compound  symmetry  system  method  remark  result
BaGdKO6W  F-43m  O interstitial  ML-DD-RSH-CAM  further charges may be stable  transition level above valence band (+1/0) 1.9 eV
(100)-oriented CaCr3 surface  P4/mmm  -  ML-DFT (r2SCAN)  -  surface energy 1.2 J/m2
BiIn3S4  Cc  H interstitial defect  an ML model of the study of a defect (r2SCAN+rVV10, against HSE06's band edges)  further charges may be stable  defect's formation energy in mid-gap, under the growth that favours it 0.5 eV
Bi(0001)/TeO2(100) (paratellurite type)  -  -  ML-r2SCAN+rVV10  this method failed a lab check  work of separation 0.2 J/m²
AgDyO8W2  C2/m  -  ML-DFT (r2SCAN)  -  mean electron effective mass 2.4 m_e
BSiTi  Pmmm  -  ML-DFT (r2SCAN)  -  predicted band gap 0.0 eV
amorphous Ti58In25W17 oxide  -  -  ML-r2SCAN+rVV10  a learned potential made the glass  density 5.3 g/cm³
BeTe(110) contacted by Pt3Si  -  -  ML-DFT (r2SCAN)  -  interface energy 0.7 J/m²
ZnTe(110) on FeAs2(101), lattice match 2  -  -  ML-r2SCAN+rVV10  this method failed a lab check  work of separation 0.9 J/m²
71.1SiO2-25.8MgO-3.1Al2O3 glass (mol%)  -  -  ML-DFT (r2SCAN)  a learned potential made the glass  static dielectric constant 5.4
MgMnSiO5  P-1  -  ML-r2SCAN+U  -  predicted band gap 2.0 eV
MnF2(100) with an Au(110) overlayer  -  -  ML-r2SCAN+rVV10 with HSE06 band edges  this method failed a lab check  electron barrier 2.7 eV
AlAsTi2  P4/mmm  -  ML-DFT (r2SCAN)  -  plasma frequency 4.1 eV
CsFe2NaS5Zn  P-1  -  ML-r2SCAN+rVV10  -  static dielectric constant 10
Al2Ge3Nd4O18Zn3  P-1  -  ML-hybrid DFT (HSE06)  4f levels left out  predicted band gap 5.0 eV
Rh host with Zr solute at T = 700 K  -  -  ML-DFT (r2SCAN)  -  free energy of segregation to grain boundaries -0.5 eV
Ba5Ta6Nb4O30  R3c  -  ML-r2SCANh  -  static dielectric constant 61
I4/mmm RbAgO(110) on P63/mmc BN(0001)  -  -  ML-r2SCAN+rVV10 with HSE06 band edges  -  valence offset (film less substrate) 2.5 eV
(111)-oriented Ga6Mo4TiZn surface  P4/mmm  -  ML-DFT (r2SCAN)  -  surface energy 1.6 J/m2
As31Ga26Se43 glass  -  -  ML-r2SCAN+rVV10  a learned potential made the glass  density 4.7 g/cm³
ordered NiRhGe0.5Si0.5  Pmc2_1  -  ML-hybrid DFT (HSE06)  -  predicted band gap 0.0 eV
Ge3MoO6  C222_1  -  ML-r2SCAN+U  -  mean electron effective mass 1.6 m_e
(100)-oriented AlB5Sb2 surface  I4/mcm  -  ML-r2SCAN+rVV10  -  work function 4.6 eV
BrIrLu  P-3m1  -  ML-r2SCAN+rVV10  -  plasma frequency 1.7 eV